Rough figures, taken from calculations and perturbed at random

crystal; symmetry; system; theory; remark; result
α-quartz SiO2; -; complex of Mg in place of one Si atom and N substituting for O; approximate HSE06; "Mg_Si–N_O can rearrange into a lower defect; the host may rearrange around Mg_Si(0)"; binding energy of the pair in charge state +1 3.96 eV
α-Al2O3; R-3c; Ge_Al-Zn_Al complex; approximate HSE06; -; neutral complex dissociation energy 6.1 eV
bulk hexagonal BN; -; B on N's site next to Mg on B's site; approximate HSE06; -; neutral binding energy 3.15 eV
tetragonal rutile SnO2; -; N on O's site next to Zn on Sn's site; approximate HSE06; -; 0/-2 charge-state transition energy above the VBM 1.61 eV
In2O3; Ia-3; aluminum migration by the interstitial mechanism, bixbyite, charge +3; approximate r2SCAN; -; migration barrier (in all three dimensions) 1.5 eV
silicon; -; nearest-neighbour pair of a single S atom replacing Si and a single N atom replacing Si; approximate HSE06; -; binding energy (positive if they attract) (Fermi level at mid-gap) 2.73 eV
monoclinic HfO2; -; Hf vacancy; approximate HSE06; "the host may rearrange around v_Hf(0); the host may rearrange around v_Hf(-1)"; depth of the 0/-1 level below the CBM 3.68 eV
rock-salt MgO; -; vacancy of Mg next to a vacancy of Mg; approximate HSE06; -; E_C − ε(-2/-3) 4.53 eV